Machine-learning estimates, not calculations

estimated r2SCAN+rVV10 gives P63/mmc La(0001) on I41md TaP(001) a work of separation (WoS) of 3.4 J/m².

estimated r2SCAN+rVV10 gives Ca2Ge(001) covered by SiTe2(01-11) (remark: this method failed a lab check: work of separation) a work of separation (WoS) of 1.2 J/m².

estimated r2SCAN+rVV10 predicts that Fd-3m Ge(100) on I4/m Ba2CaWO6(110) has a work of separation (WoS) of 1.3 J/m².

estimated r2SCAN+rVV10 predicts that P6/mmm AlB2(0001) on Fm-3m Cu(110) has a work of separation (WoS) of 3.3 J/m².

estimated r2SCAN+rVV10 gives TiGe2(001) covered by ThSe(100) a work of separation (WoS) of 1.9 J/m².

estimated r2SCAN+rVV10 gives Na2Se(111) covered by PtSn(10-10) (remark: this method failed a lab check: work of separation) a work of separation (WoS) of 0.7 J/m².

estimated r2SCAN+rVV10 gives R3m Ga3PO7(11-20) on I4/mmm CaO2(001) a work of separation (WoS) of 1.5 J/m².

estimated r2SCAN+rVV10 predicts that Ge3N4(10-10) covered by HfTe3(001) (remark: this method failed a lab check: work of separation) has a work of separation (WoS) of 0.9 J/m².

estimated r2SCAN+rVV10 predicts that LiZnN(110) covered by TiCoSb(110) has a work of separation (WoS) of 2.1 J/m².

estimated r2SCAN+rVV10 predicts that cubic TaN(100) covered by RuO2(101) has a work of separation (WoS) of 3.5 J/m².

estimated r2SCAN+rVV10 predicts that CoSi(111) covered by Er(0001) has a work of separation (WoS) of 4.3 J/m².

estimated r2SCAN+rVV10 predicts that Fe(110) on Al2O3(0001) (corundum structure) (remark: this method failed a lab check: a work of adhesion's change between two substrates) has an interfacial cleavage energy of 1.6 J/m².

estimated r2SCAN+rVV10 gives PdTe2(0001) covered by A15 W(110) a work of separation (WoS) of 2.7 J/m².

estimated r2SCAN+rVV10 predicts that I4/mcm Pt3Ge(101) on C2/c Pd5B2(100) has a work of separation (WoS) of 3.1 J/m².

estimated r2SCAN+rVV10 gives Ti(10-11) covered by Pd4Se(001) a work of separation (WoS) of 5.1 J/m².

estimated r2SCAN+rVV10 predicts that P-6m2 TaN(11-20) on I4/mmm NbGa3(101) has a work of separation (WoS) of 3.3 J/m².

estimated r2SCAN+rVV10 gives Hf2Si(001) covered by ScNi2(100) a work of separation (WoS) of 4.3 J/m².

estimated r2SCAN+rVV10 gives NbAs(001) covered by Pd2B(101) a work of separation (WoS) of 3.8 J/m².

estimated r2SCAN+rVV10 predicts that BaAg2(112) covered by MgB2(10-10) has a work of separation (WoS) of 2 J/m².

estimated r2SCAN+rVV10 predicts that TiAl(101) covered by ScS(100) has a work of separation (WoS) of 1.7 J/m².

estimated r2SCAN+rVV10 gives RbSmO2(0001) covered by Li2CN2(101) a work of separation (WoS) of 0.1 J/m².

estimated r2SCAN+rVV10 gives I4/mmm NbPd3(001) on Fm-3m Co2MnGa(100) a work of separation (WoS) of 5.6 J/m².

estimated r2SCAN+rVV10 gives KInTe2(100) covered by Bi2GeTe4(0001) a work of separation (WoS) of 0.2 J/m².

estimated r2SCAN+rVV10 predicts that NiO(100) covered by TiSi2(111) [Fddd] (remark: this method failed a lab check: work of separation) has a work of separation (WoS) of 1.2 J/m².

estimated r2SCAN+rVV10 gives LaSF(001) covered by Na(100) (remark: this method failed a lab check: work of separation) a work of separation (WoS) of 0.6 J/m².

estimated r2SCAN+rVV10 gives Ag2O(100) covered by Pt2Si(101) (remark: this method failed a lab check: work of separation) a work of separation (WoS) of 2 J/m².

estimated r2SCAN+rVV10 predicts that cubic CdSe(110) covered by Ga2AsP(100) [zincblende (110)] has a work of separation (WoS) of 0.6 J/m².

estimated r2SCAN+rVV10 gives F-43m BN(110) on I4/mmm KAgO(110) a work of separation (WoS) of 0.5 J/m².

estimated r2SCAN+rVV10 gives Pm-3m LaPd3(110) on Pnma P2O5(100) (remark: this method failed a lab check: work of separation) a work of separation (WoS) of 0.9 J/m².

estimated r2SCAN+rVV10 predicts that P4/nmm InBi(001) on Fm-3m LaBi(100) has a work of separation (WoS) of 0.6 J/m².

estimated r2SCAN+rVV10 gives Fd-3m YNi2(111) on P63/mmc Ta2GaC(0001) a work of separation (WoS) of 3.6 J/m².

estimated r2SCAN+rVV10 gives Cmcm Nb2B3(010) on I-42d CuBS2(101) (remark: this method failed a lab check: work of separation) a work of separation (WoS) of 2.6 J/m².